Calculated results with some random noise added

4H-SiC, F_C-Ge_Si complex
functional: approximate HSE06
(+3/+1) level measured from the valence band maximum: 0.72 eV